Properties predicted by machine learning

ML-r²SCAN with HSE06 band edges predicts that a vacancy on the P sublattice (V$_{P}$) in Zn$_{2}$GeSnP$_{4}$ (I$\bar{4}$) (remark: further charges may be stable) has a (+1/0) donor level above the valence band of 0.57 eV.

ML-HSE06 gives a F dopant on a S site (F$_{S}$) in Ta$_{2}$Ni$_{3}$S$_{8}$ (Pbam) (remark: further charges may be stable) a (+1/0) donor level above the valence band of 0.63 eV.

ML-DD-RSH-CAM gives N vacancy in InAl7N8 (Cm) (remark: further charges may be stable) a (+1/0) donor level above the valence band of 4.45 eV.

ML-DD-RSH-CAM predicts that a Cl dopant on a S site (Cl$_{S}$) in Fr$_{3}$ScS$_{3}$ (C2/m) (remark: further charges may be stable) has a (+1/0) donor level above the valence band of 3.74 eV.

ML-HSE06 gives an In interstitial (In$_{i}$) in In$_{4}$AlAs$_{5}$ (R3m) (remark: further charges may be stable) a (+1/0) donor level above the valence band of 0.72 eV.

ML-r²SCAN+rVV10 with HSE06 band edges predicts that W on Sb's site in RbSbS2 (P-1) (remark: further charges may be stable) has a (+1/0) donor level above the valence band of 1.34 eV.

ML-r²SCAN+rVV10 with HSE06 band edges predicts that S on the La site (S$_{La}$) in SrLa$_{4}$Co$_{3}$Sb$_{4}$S$_{16}$ (Pnma) (remark: further charges may be stable) has a (+1/0) donor level above the valence band of 0.48 eV.

ML-HSE06 gives a N dopant on an O site (N$_{O}$) in CsSm(CO$_{3}$)$_{2}$ (C2/c) (remark: further charges may be stable; 4f levels left out) a (+1/0) donor level above the valence band of 0.50 eV.